compound	symmetry	case	theory	remark	result
BaAgAs	P63/mmc	O on As's site, in the growth that favours it most	ML-r2SCAN+rVV10 with HSE06 band edges	further charges may be stable	formation energy with Fermi level in mid gap 2.8 eV
Li$_3$NbO$_4$	P2/c	substitutional Si on the Nb site, under the most favorable growth conditions for the defect	ML-r2SCAN with HSE06 band edges	further charges may be stable	formation energy with Fermi level in mid gap 0.4 eV
baryte (BaSO$_4$)	-	substitutional K on the Ba site, under the most favorable growth conditions for the defect	ML-r2SCAN with HSE06 band edges	further charges may be stable	formation energy with Fermi level in mid gap -1.5 eV
BaCo2Ge4S6	Pbca	S vacancy, in the growth that favours it most	ML-r2SCAN with HSE06 band edges	further charges may be stable	formation energy with Fermi level in mid gap 1.4 eV
Ca$_2$RuO$_5$	P2$_1$/c	Ru-site vacancy, under the most favorable growth conditions for the defect	ML-r2SCAN with HSE06 band edges	further charges may be stable	formation energy with Fermi level in mid gap 4.2 eV
Ge$_2$SiTe$_4$	P2$_1$/c	Ge on the Si site, under the most favorable growth conditions for the defect	ML-r2SCAN+rVV10 with HSE06 band edges	further charges may be stable	formation energy with Fermi level in mid gap 0.0 eV
Pt$_{15}$OsSe$_{16}$	Fmm2	Os on the Se site	an ML model of the study of a defect (r2SCAN+rVV10, against HSE06's band edges)	further charges may be stable	defect's formation energy in mid-gap, under the growth that favours it 2.9 eV
In7AlSb8	F-43m	interstitial N	an ML model of the study of a defect (r2SCAN+rVV10, against HSE06's band edges)	further charges may be stable	defect's formation energy in mid-gap, under the growth that favours it 4.2 eV
ZrOS	P2$_1$3	substitutional Nb on the Zr site, under the most favorable growth conditions for the defect	ML-r2SCAN with HSE06 band edges	further charges may be stable	formation energy with Fermi level in mid gap 1.1 eV
Bi12SnO20	I23	Co on Sn's site	an ML model of the study of a defect (r2SCAN, against HSE06's band edges)	further charges may be stable	defect's formation energy in mid-gap, under the growth that favours it -0.1 eV
ordered Cd$_{0.5}$Zn$_{0.5}$Te	I$\bar{4}$2d	substitutional As on the Te site	an ML model of the study of a defect (r2SCAN+rVV10, against HSE06's band edges)	further charges may be stable	defect's formation energy in mid-gap, under the growth that favours it 0.2 eV
Al$_4$Si$_3$O$_{12}$	I222	O self-interstitial, under the most favorable growth conditions for the defect	ML-r2SCAN with HSE06 band edges	further charges may be stable	formation energy with Fermi level in mid gap 2.4 eV
Sr2Al6O11	Pnnm	Lu on Sr's site, in the growth that favours it most	ML-r2SCAN with HSE06 band edges	further charges may be stable	formation energy with Fermi level in mid gap 0.4 eV
CaTaO2N	Pmc21	interstitial H	an ML model of the study of a defect (r2SCAN+rVV10, against HSE06's band edges)	further charges may be stable	defect's formation energy in mid-gap, under the growth that favours it 0.4 eV
GaGeO$_3$	P$\bar{3}$1m	substitutional N on the O site, under the most favorable growth conditions for the defect	ML-r2SCAN with HSE06 band edges	further charges may be stable	formation energy with Fermi level in mid gap 2.8 eV
GeS$_2$	I$\bar{4}$2d	substitutional Pd on the S site, under the most favorable growth conditions for the defect	ML-r2SCAN with HSE06 band edges	further charges may be stable	formation energy with Fermi level in mid gap 1.6 eV
GaN	P6$_3$mc	Zn interstitial defect	an ML model of the study of a defect (r2SCAN, against HSE06's band edges)	further charges may be stable	defect's formation energy in mid-gap, under the growth that favours it 4.4 eV
Ag2CdGeSe4	I-42m	interstitial S, in the growth that favours it most	ML-r2SCAN+rVV10 with HSE06 band edges	further charges may be stable	formation energy with Fermi level in mid gap 1.5 eV
Mg2TaN3	Cmc21	interstitial N	an ML model of the study of a defect (r2SCAN, against HSE06's band edges)	further charges may be stable	defect's formation energy in mid-gap, under the growth that favours it 3.5 eV
Ca$_2$CdUO$_6$	P2$_1$/c	O-site vacancy, under the most favorable growth conditions for the defect	ML-r2SCAN with HSE06 band edges	further charges may be stable	formation energy with Fermi level in mid gap 1.1 eV
RuIn$_3$	P4$_2$/mnm	substitutional Pd on the In site, under the most favorable growth conditions for the defect	ML-r2SCAN with HSE06 band edges	further charges may be stable	formation energy with Fermi level in mid gap 1.9 eV
YGa3S6	P21/m	interstitial Ga, in the growth that favours it most	ML-r2SCAN with HSE06 band edges	further charges may be stable	formation energy with Fermi level in mid gap 0.7 eV
ordered Cd$_{0.5}$Zn$_{0.5}$Se	Pmn2$_1$	substitutional Li on the Zn site, under the most favorable growth conditions for the defect	ML-r2SCAN+rVV10 with HSE06 band edges	further charges may be stable	formation energy with Fermi level in mid gap 0.0 eV
HfZrSi2O8	I-4m2	Al on Si's site	an ML model of the study of a defect (r2SCAN, against HSE06's band edges)	further charges may be stable	defect's formation energy in mid-gap, under the growth that favours it -0.2 eV